Estimated by a model fitted to DFT

When a magnesium atom occupying a molybdenum lattice site complexed with a zirconium atom occupying a molybdenum lattice site (MgMo–ZrMo) in 2H-moly disulfide (P6₃/mmc) is calculated with surrogate HSE06, the E_bind for Fermi level at the conduction band minimum (positive if bound) is -1.7 eV.
When Si on Ce's site next to Si on Ce's site in ceria (CeO2) (Fm-3m) is calculated with ML-estimated HSE06, the E_bind for Si(Ce)[+] + Si(Ce)[+] → (Si(Ce)–Si(Ce))[2+] (positive if bound) is 0.55 eV.
When a substitutional oxygen impurity complexed with the vanadium interstitial in c-elemental silicon is calculated with surrogate HSE06 (remark: shallow levels aren't counted), the (0/+) defect level above the top of the valence band is 0.81 eV.
We ran ML-HSE06 on a manganese interstitial neighboring zinc incorporated on the boron sublattice in cubic boron arsenide (No. 216) and found that its E_bind for Fermi level at the valence band maximum (positive if bound) is 0.64 eV.
We ran ML-predicted HSE06 on rhenium hopping between interstitial positions in wurtzite zinc monoxide (doubly positive) and found that its migration barrier is 1.2 eV.
When a phosphorus atom occupying a hafnium lattice site complexed with a strontium atom occupying a hafnium lattice site (PHf–SrHf) in monoclinic hafnium(IV) oxide is calculated with surrogate HSE06 (remark: shallow levels aren't counted), the (−/+) defect level above the top of the valence band is 1.26 eV.
When a rhenium atom occupying a tungsten lattice site complexed with the vanadium interstitial in tungstenite (tungsten(IV) sulfide) (P6₃/mmc) is calculated with ML-estimated HSE06, the E_bind for Re(W)[+] + vanadiumᵢ[+] → (Re(W)–vanadiumᵢ)[2+] (positive if bound) is -0.08 eV.
We ran ML-HSE06 on the hydrogen interstitial complexed with the vanadium interstitial in baddeleyite (zirconium(IV) oxide) and found that its E_bind for neutral pair from neutral constituents (positive if bound) is 2.06 eV.
We ran ML-predicted HSE06 on La on Al's site next to interstitial K in θ-Al2O3 (C2/m) and found that its E_bind for Fermi level at the conduction band minimum (positive if bound) is 0.63 eV.
When a manganese atom occupying a gallium lattice site complexed with a nickel atom occupying a gallium lattice site (MnGa–NiGa) in ZB gallium monoarsenide is calculated with ML-predicted HSE06 (remark: shallow levels aren't counted), the (2−/−) defect level above the top of the valence band is 0.63 eV.
We ran ML-HSE06 on Cl on C's site next to La on C's site in 4H-SiC (P63mc) (remark: shallow levels aren't counted) and found that its (2+/3+) defect level above the top of the valence band is 0.93 eV.
When a niobium atom occupying a germanium lattice site complexed with a germanium vacancy (NbGe–VGe) in argutite (germanium(IV) oxide) is calculated with surrogate HSE06, the E_bind for Nb(Ge)[+] + V(Ge)[−] → (Nb(Ge)–V(Ge))[0] (positive if bound) is 1.58 eV.